Machine-learning estimates, not calculations

According to estimated HSE06, Si on Sn's site next to Si on Sn's site in rutile SnO2 has a binding energy for Si_Sn(+1) + Si_Sn(+1) → Si_Sn–Si_Sn(+2) of 0.52 eV.

At the surrogate hybrid DFT (HSE06) level, a pair made of a vanadium interstitial defect and a Sb substitutional in Si shows a binding energy for (Sb_Si-vanadium_i)•• from Sb_Si• + vanadium_i• (positive if bound) of -0.2 eV.

At the ML-estimated HSE06 level, P replacing a C atom paired with Sn at a C site in 4H-SiC shows a charge-conserving binding energy for P_C(+1) + Sn_C(+1) → P_C–Sn_C(+2) of -0.42 eV.

According to estimated HSE06, substitutional Mg on the Zr sublattice paired with the Hf vacancy in HfZrO4 (space group Pc) (an ordered alloy) has a binding energy (positive if they attract) (Mg_Zr(-2) + v_Hf(-4) → Mg_Zr–v_Hf(-6)) of -0.91 eV.

At the surrogate HSE06 level, Si substituting for Ga next to an extra Mn atom between lattice sites in wurtzite GaN shows an energy lowering upon pairing, Si_Ga(+1) + Mn_i(+2) → Si_Ga–Mn_i(+3) of -0.98 eV.

At the estimated HSE06 level, a complex of lanthanum at a strontium site and yttrium at a titanium site in antiferrodistortive SrTiO3 shows a binding energy for E_F pinned at mid-gap of -0.15 eV.

At the ML-HSE06 level, As occupying one Zr site with the Cd_Zr substitutional defect as its nearest neighbour in monoclinic ZrO2 (space group P21/c) shows a neutral complex dissociation energy of 2.95 eV.

According to ML-estimated HSE06, the Ti_W-H_i pair in bulk 2H-WSe2 has a binding energy for E_F pinned at the conduction band's bottom of 0.78 eV.

At the surrogate HSE06 level, Ba on Al's site next to Mn on Al's site in wurtzite AlN shows a binding energy (positive if they attract) (Ba_Al(-1) + Mn_Al(-1) → Ba_Al–Mn_Al(-2)) of -0.42 eV.

According to ML-HSE06, the first-neighbour pair formed by the Cl-on-As substitution and one N atom in place of a host As atom in zinc-blende GaAs has a binding energy (positive if they attract) (Fermi level at mid-gap) of 0.16 eV.

According to ML-predicted HSE06, Mg on Zn's site next to Ti on Zn's site in wurtzite ZnO (space group P63mc) has a binding energy associated with Mg_Zn(0) + Ti_Zn(+2) → Mg_Zn–Ti_Zn(+2) of 0.03 eV.

At the surrogate HSE06 level, an Al_In substitution next to substitutional Mo on the In sublattice in bixbyite In2O3 (space group Ia-3) shows a fixed-charge binding energy for Al_In(0) + Mo_In(+1) → Al_In–Mo_In(+1) of 0.01 eV.

According to estimated HSE06, the 1NN complex of the Be_Ga substitutional defect with one Ba atom in place of a host Ga atom in zinc-blende GaP (space group F-43m) has a reaction energy gain for Ba_Ga(-1) + Be_Ga(-1) → Ba_Ga–Be_Ga(-2) of 0.03 eV.

According to ML-estimated HSE06, P on B's site next to Y on B's site in cubic BAs has a charge-conserving binding energy for P_B(+2) + Y_B(0) → P_B–Y_B(+2) of 0.1 eV.

At the estimated HSE06 level, the In_Al-Zn_Al complex in sapphire (Al2O3) shows a charge-conserving binding energy for In_Al(0) + Zn_Al(0) → In_Al–Zn_Al(0) of 0.1 eV.

According to ML-predicted HSE06, a complex of interstitial Cu and interstitial Mn in molybdenite (MoS2) (space group P63/mmc) has a binding energy at E_F = mid-gap of 0.28 eV.

According to ML-HSE06, the H interstitial adjacent to a vacancy on the As sublattice in zinc-blende AlAs has an energy gain upon v_As(-1) + H_i(-1) → v_As–H_i(-2) of 0.9 eV.

At the ML-predicted HSE06 level, a single Cr interstitial and a single Y atom replacing Cu on neighbouring sites in cuprite Cu2O shows a binding energy (positive if they attract) (Y_Cu(+1) + Cr_i(+1) → Y_Cu–Cr_i(+2)) of 0.07 eV.

According to ML-HSE06, an extra, interstitial carbon atom next to a C_i interstitial in alpha-quartz SiO2 (space group P3221) has a binding energy (positive if they attract) (Fermi level at mid-gap) of 3.67 eV.

At the surrogate HSE06 level, Mg on Zr's site next to Re on Si's site in ZrSiO4 (space group I41/amd) shows a binding energy (positive if they attract) (Fermi level at mid-gap) of 1.34 eV.

According to ML-predicted HSE06, Si on Ti's site next to Si on Ti's site in anatase TiO2 (space group I41/amd) has a complex binding energy, Si_Ti(+1) + Si_Ti(+1) → Si_Ti–Si_Ti(+2) of 0.47 eV.

At the ML-predicted HSE06 level, a complex of one Nb atom in place of a host Ga atom and an interstitial Ni atom at nearest-neighbour separation in β-Ga2O3 shows a binding energy evaluated at the host's own trapped hole's level of -1.48 eV.

According to estimated HSE06, Ti on W's site next to a vacancy of W in bulk 2H-WS2 has a charge-neutral pair binding energy of 0.81 eV.

At the surrogate HSE06 level, titanium replacing a silicon atom beside gallium on the nitrogen site in β-Si3N4 shows a binding energy associated with Ga_N(-1) + Ti_Si(-1) → Ga_N–Ti_Si(-2) of 0.26 eV.

According to estimated HSE06, the Ga_Mg-N_i pair in MgO (space group Fm-3m) has a pair binding energy for a Fermi level at the valence band's top of -0.84 eV.

According to ML-estimated HSE06, substitutional phosphorus on the cadmium sublattice paired with sulfur on the tellurium site in zinc-blende CdTe has a stabilization energy of the pair in P_Cd(-1) + S_Te(0) → P_Cd–S_Te(-1) of 0.3 eV.

At the surrogate HSE06 level, a nearest-neighbor pair of a chromium interstitial and aluminum on the silicon site in orthorhombic Si2N2O shows a binding energy (positive if they attract) (Al_Si(-1) + Cr_i(+1) → Al_Si–Cr_i(0)) of 1.13 eV.

According to ML-estimated HSE06, P in place of one B atom paired with Y on the B site in BN (space group F-43m) has a binding energy (Fermi level at mid-gap) of 0.3 eV.

According to estimated HSE06, a complex of In substituting for Hf and a Mo_Si substitution in zircon-type HfSiO4 has an association energy for In_Hf(-1) + Mo_Si(-1) → In_Hf–Mo_Si(-2) of -0.12 eV.

At the ML-predicted HSE06 level, the 1NN complex of Ni on the Zn sublattice with Cl on the Se sublattice in cubic ZnSe shows a reaction energy gain for Cl_Se(+1) + Ni_Zn(-1) → Cl_Se–Ni_Zn(0) of 0.75 eV.

At the ML-estimated HSE06 level, the P-on-Si substitution adjacent to As at a site normally held by Ge in zinc-blende SiGe (space group F-43m) (an ordered alloy) shows a neutral-state association energy of 0.44 eV.

According to ML-HSE06, Zr on the In sublattice and the F_P substitutional defect on neighbouring sites in zinc-blende InP has a pair binding energy (F_P(0) + Zr_In(+1) + e⁻ → F_P–Zr_In(0)) of 0.59 eV.